| Crystal | Space group | Case | Theory | Remark | Result |
|---|---|---|---|---|---|
| Ba4TiV2CuO12 | I4/mmm, No. 139 | - | ML-r2SCAN+U | - | distance to the next valence band of its spin 0.370 eV |
| hydrated lime | Pnma, No. 62 | - | ML-r²SCAN | - | birefringence 0.027 |
| Ti3Ge7O20 | Cmmm, No. 65 | - | ML-r²SCAN | - | mean longitudinal polar phonon 85.0 meV |
| Ga3ScN4 | Cm, No. 8 | antisite nitrogen on the gallium sublattice, in the growth that favours it most | ML-r2SCAN with HSE06 band edges | further charges may be stable | formation energy with Fermi level at valence band top (charge +1) 5.82 eV |
| V2Cr2NiB9 | P6/mmm, No. 191 | - | ML-r²SCAN | - | mean interband ε2 from 800 to 2500 nm 45.7 |
| LiCo2AlC | Cmcm, No. 63 | - | ML-r²SCAN | - | reflectance (650 nm) 50.6 % |
| La2Mo3ZnNi4 | P-4m2, No. 115 | - | ML-r²SCAN | - | elastic constant (C66) 40.9 GPa |
| HfW3Pd2 | P4mm, No. 99 | - | ML-r²SCAN | - | formation energy with spin-orbit coupling -0.16 eV/atom |
| SrMgSi2O6 | C2/c, No. 15 | - | ML-r²SCAN | - | vibrational free energy (50 K) 86.9 meV/atom |
| NaMg2VF8 | Cmmm, No. 65 | - | ML-r2SCAN+U | - | volume 12.0 Å³ per atom |
| Sb6Te3Se2S | C2/m, No. 12 | - | ML-r²SCAN | - | interband ε2 (1.25 eV) 36.5 |
| K2BaAg2Sb2 | R-3m, No. 166 | - | ML-r2SCAN+SOC | - | conduction spin splitting coefficient α 0.0000 eV Å |
| V2IrSi | P2_1/m, No. 11 | - | ML-r²SCAN | - | highest plasma frequency 3.80 eV |
| Mg5Ga4Ag | P4/mmm | - | ML-r²SCAN | - | hydrostatic bulk modulus 56 GPa |
| La26Al3Ga3O48 | C2, No. 5 | - | ML-r²SCAN | - | vibrational free energy (100 K) 51.9 meV/atom |
| ErSnTe | P4/nmm, No. 129 | - | ML-HSE | 4f levels left out | estimated band gap with spin-orbit coupling 0.00 eV |
| Sc3Co2 | R-3 | - | ML-r²SCAN | - | interband ε2 (1.25 eV) 33.0 |
| RbSc3ZnCdTe7 | P-42m | - | ML-r2SCAN+rVV10 | - | electron mass (along c) 2.01 m_e |
| Cs2NaMnO4 | P21/c | at 300 K | ML-r2SCAN+U | - | isochoric heat capacity 1.78 MJ/(m³ K) |
| RbLiZr2S5 | I4/mcm | - | ML-r2SCAN shifted to the HSE06 gap | - | direct absorption at 589 nm 0.4 per μm |
| Dy10Al5Zn7Pd6 | Immm, No. 71 | - | ML-r²SCAN | - | interband ε2 (3 eV) 10.3 |
| Ti4Mo3 | R-3, No. 148 | - | ML-r²SCAN | - | hydrostatic bulk modulus 169 GPa |
| strontium metavanadate | Pbcm, No. 57 | at 300 K | ML-r²SCAN | - | isochoric heat capacity 2.36 MJ/(m³ K) |
| Ba2Pd6P3 | P-62m | - | ML-r²SCAN | - | unscreened plasma energy of free electrons 2.56 eV |
| KCoF3 | P63/mmc | at 300 K | ML-r2SCAN+U+rVV10 | - | lattice thermal conductivity (c) 3.10 W/(m K) |
| CsMgPO4 | P21 | - | ML-r²SCAN | - | largest shear d 8.5 pC/N |
| CaHfWO6 | P1, No. 1 | - | ML-r²SCAN | - | estimated least direct gap with spin-orbit coupling 3.75 eV |
| CuHf2Ge2Se6 | Pmn2_1, No. 31 | - | ML-GGA-PBEsol | - | magnetic moment 0.000 μB per atom |
| Mn2Ni9Sb | P4/mmm, No. 123 | - | ML-r²SCAN | - | universal anisotropy index 0.61 |
| KCu2VSe4 | Ama2 | - | ML-r2SCAN shifted to the HSE06 gap | - | direct absorption at 589 nm 3.7 per μm |
| NbSbSe4 | C2/m | - | ML-r2SCAN+rVV10 | - | elastic constant (C13) 21 GPa |
| NiBeGaSe3 | Cm, No. 8 | - | ML-r2SCAN+SOC | - | conduction spin splitting coefficient α 0.1358 eV Å |